Estimated by a model fitted to DFT

Compound	Functional	Work of separation [J/m²]
Cu3Ge (001)/Ti3B4 (001)	surrogate r²SCAN+rVV10	3.22